Within ML-r2SCAN+rVV10 with HSE06 band edges, Hf5Te4 (110)/GdTaO4 (010) (remark: this method failed a lab check; 4f levels left out) is found to have an electron barrier of 0.63 eV.
CuAl (001)/GdInO3 (10-10) was studied in ML-r2SCAN+rVV10 with HSE06 band edges (remark: this method failed a lab check; 4f levels left out), where its electron barrier equals 0.23 eV.
Cmcm ZrSi2(001) on I-4 BPO4(100) was studied in ML-r2SCAN+rVV10 with HSE06 band edges (remark: this method failed a lab check), where its electron barrier equals 2.29 eV.
Within ML-r2SCAN+rVV10 with HSE06 band edges, VN (100)/YOF (0001) (remark: this method failed a lab check) is found to have an electron barrier of 2.30 eV.
Within ML-r2SCAN+rVV10 with HSE06 band edges, tetragonal MoO2 (100)/NiTiO3 (0001) (remark: this method failed a lab check) is found to have an electron barrier of 3.11 eV.
Within ML-r2SCAN+rVV10 with HSE06 band edges, Pm-3m YB6(110) on Fm-3m SrTe(100) (remark: this method failed a lab check) is found to have an electron barrier of 0.86 eV.
I4/mmm WSi2(001) on Fd-3m Lu2Sn2O7(110) was studied in ML-r2SCAN+rVV10 with HSE06 band edges (remark: this method failed a lab check), where its electron barrier equals 0.94 eV.
Within ML-r2SCAN+rVV10 with HSE06 band edges, Nb (110)/CsPbCl3 (100) (remark: this method failed a lab check) is found to have an electron barrier of 0.72 eV.
Within ML-r2SCAN+rVV10 with HSE06 band edges, Ti8C5 (01-12)/AlGaN2 (010) [wurtzite (10-10)], fit 2 (remark: this method failed a lab check) is found to have an electron barrier of 1.65 eV.
Fm-3m VH2(110) on Pnma PbBr2(001) was studied in ML-r2SCAN+rVV10 with HSE06 band edges (remark: this method failed a lab check), where its electron barrier equals 0.51 eV.
Sb2Te (0001)/GaAs (110) was studied in ML-r2SCAN+rVV10 with HSE06 band edges (remark: this method failed a lab check), where its electron barrier equals 0.82 eV.
PtTe (0001)/Rb2Te (110) was studied in ML-r2SCAN+rVV10 with HSE06 band edges (remark: this method failed a lab check), where its electron barrier equals 1.75 eV.
Sr2Ru3O10 (100)/CaMg2Sb2 (0001) was studied in ML-r2SCAN+rVV10 with HSE06 band edges (remark: this method failed a lab check), where its electron barrier equals 1.21 eV.
δ-NbN (100)/SrTiN2 (001) was studied in ML-r2SCAN+rVV10 with HSE06 band edges (remark: this method failed a lab check), where its electron barrier equals 0.25 eV.
Within ML-r2SCAN+rVV10 with HSE06 band edges, TiC (100)/InGaAs2 (001) [zincblende (100)] (remark: this method failed a lab check) is found to have an electron barrier of 0.36 eV.
Fm-3m PrH2(110) on F-43m TiCoSb(110) was studied in ML-r2SCAN+rVV10 with HSE06 band edges (remark: this method failed a lab check; 4f levels left out), where its electron barrier equals 0.56 eV.
Within ML-r2SCAN+rVV10 with HSE06 band edges, Al (100)/Y3TaO7 (010) (remark: this method failed a lab check) is found to have an electron barrier of 1.16 eV.
Within ML-r2SCAN+rVV10 with HSE06 band edges, I4/mcm Co2B(101) on R-3m CaHfN2(10-14) (remark: this method failed a lab check) is found to have an electron barrier of 0.24 eV.
TiN (100)/KMgF3 (100) was studied in ML-r2SCAN+rVV10 with HSE06 band edges (remark: this method failed a lab check), where its electron barrier equals 2.50 eV.
P42/mnm MoO2(001) on Pnma Sr3SiO(010) was studied in ML-r2SCAN+rVV10 with HSE06 band edges (remark: this method failed a lab check), where its electron barrier equals 0.89 eV.
Within ML-r2SCAN+rVV10 with HSE06 band edges, Fm-3m TaC(100) on Fm-3m PbTe(100) (remark: this method failed a lab check) is found to have an electron barrier of -0.54 eV.
Within ML-r2SCAN+rVV10 with HSE06 band edges, Pnma Co2Si(100) on P4/nmm PrOBr(001) (remark: this method failed a lab check; 4f levels left out) is found to have an electron barrier of 1.55 eV.
Cu (100)/PbBrF (001) was studied in ML-r2SCAN+rVV10 with HSE06 band edges (remark: this method failed a lab check), where its electron barrier equals 0.22 eV.
Within ML-r2SCAN+rVV10 with HSE06 band edges, SrPd2 (100)/MgNb2O6 (100) (remark: this method failed a lab check) is found to have an electron barrier of 0.62 eV.
RuO2 (110)/RbBr (110) was studied in ML-r2SCAN+rVV10 with HSE06 band edges (remark: this method failed a lab check), where its electron barrier equals 2.85 eV.
P42/mnm IrO2(110) on Cmc21 Si2N2O(110) was studied in ML-r2SCAN+rVV10 with HSE06 band edges (remark: this method failed a lab check), where its electron barrier equals 4.98 eV.
Within ML-r2SCAN+rVV10 with HSE06 band edges, PtSn (10-10)/CaIn2P2 (0001) (remark: this method failed a lab check) is found to have an electron barrier of 1.15 eV.
Within ML-r2SCAN+rVV10 with HSE06 band edges, Ba3SnO (110)/AgCuS (100) (remark: this method failed a lab check) is found to have an electron barrier of 0.37 eV.
Within ML-r2SCAN+rVV10 with HSE06 band edges, PrH2 (110)/AgInTe2 (001) (remark: this method failed a lab check; 4f levels left out) is found to have an electron barrier of 0.24 eV.
Cr (111)/Cu2HgSiS4 (010) was studied in ML-r2SCAN+rVV10 with HSE06 band edges (remark: this method failed a lab check), where its electron barrier equals 0.78 eV.
PtTe2 (0001)/La2Zr2O7 (110), fit 2 was studied in ML-r2SCAN+rVV10 with HSE06 band edges (remark: this method failed a lab check), where its electron barrier equals 3.29 eV.
P-6m2 ZrTe(10-11) on Fm-3m GeTe(100) was studied in ML-r2SCAN+rVV10 with HSE06 band edges (remark: this method failed a lab check), where its electron barrier equals 0.22 eV.